Estimates for ideal, clean interfaces

[ML-estimated r²SCAN+rVV10] Pt2Te3(0001)/TiO2(101) (I41/amd) stack (remark: this method failed a lab check: work of separation): work of separation W_sep = 0.3 J/m^2
[ML-estimated r²SCAN+rVV10] Pd3Te2(010)/BaMoO4(112) stack (remark: this method failed a lab check: work of separation): work of separation W_sep = 0.6 J/m^2
[ML-estimated r²SCAN+rVV10] LaMg2(100)/LiF(100) stack (remark: this method failed a lab check: work of separation): work of separation W_sep = 0.4 J/m^2
[ML-estimated r²SCAN+rVV10] Sn(100)/Mo2C(010) stack: work of separation W_sep = 2.7 J/m^2
[ML-estimated r²SCAN+rVV10] TaNi2(001)/BaTe(100) stack (remark: this method failed a lab check: work of separation): work of separation W_sep = 1.4 J/m^2
[ML-estimated r²SCAN+rVV10] Ir(100)/NaF(100) stack (remark: this method failed a lab check: work of separation): work of separation W_sep = 0.4 J/m^2
[ML-estimated r²SCAN+rVV10] Pt(111)/ThNiSn(110) stack (remark: this method failed a lab check: work of separation): work of separation W_sep = 3.8 J/m^2
[ML-estimated r²SCAN+rVV10] MoP(0001)/Li3P(0001) stack (remark: this method failed a lab check: work of separation): work of separation W_sep = 1.9 J/m^2
[ML-estimated r²SCAN+rVV10] P6/mmm LaGa2(10-12) on P6/mmm TaB2(10-11): work of separation W_sep = 2 J/m^2
[ML-estimated r²SCAN+rVV10] CaO(110) (rock salt type)/Ce(001) interface (remark: this method failed a lab check: a work of adhesion's change between two substrates): work of separation W_sep = 1.7 J/m^2
[ML-estimated r²SCAN+rVV10] Rh(001) on MoB(110) (α-MoB structure) (remark: this method has passed no lab check, and failed one on pairs that react): work of separation W_sep = 4.7 J/m^2
[ML-estimated r²SCAN+rVV10] Ir3Si4(100)/LaRu2(100) stack: work of separation W_sep = 3.9 J/m^2